* Bi7WSi8O28 (P1, no. 1), (03-1) surface plane, from the bulk band edges: ML-r²SCAN ionization energy 4.58 eV